formula & space group & method & remark & highest phonon wavenumber at q = 0 (without LO–TO splitting) [cm⁻¹] \\
\hline
C$_{15}$H$_{10}$O$_{6}$Zn & C2 & ML-r2SCAN & without LO-TO splitting & 3419 \\
SrLa$_{3}$Y$_{3}$HfO$_{12}$ & P1 & ML-HSEsol & without LO-TO splitting & 673 \\
silver nickel scandium fluoride Ag$_{2}$NiScF$_{7}$ & Imm2 & ML-r2SCAN+U & without LO-TO splitting & 554 \\
BeAl$_{4}$P$_{4}$Se & Pmn2$_{1}$ & ML-r2SCAN & without LO-TO splitting & 545 \\
zinc scandium gallium sulfide ZnScGaS$_{4}$ & P3m1 & ML-r2SCAN & without LO-TO splitting & 419 \\
CaYGa$_{6}$SnO$_{7}$F$_{13}$ & P-1 & ML-r2SCAN & without LO-TO splitting & 770 \\
actinium yttrium nitride Ac$_{4}$YN$_{5}$ & I4$_{1}$/acd & ML-r2SCAN & without LO-TO splitting & 468 \\
ordered Cs$_{0.5}$K$_{0.125}$Rb$_{0.375}$Bi & P2$_{1}$/c & ML-r2SCAN & without LO-TO splitting & 140 \\
lithium copper fluoride LiCuF$_{2}$ & R-3m & ML-r2SCAN & without LO-TO splitting & 521 \\
Li3WO4 & I4/mmm & ML-r2SCAN+U & without LO-TO splitting & 731 \\
intermetallic ScPt$_{2}$In & P6$_{3}$/mmc & ML-r2SCAN & without LO-TO splitting & 225 \\
Nd$_{2}$BeBO$_{2}$ & Immm & ML-r2SCAN & without LO-TO splitting & 896 \\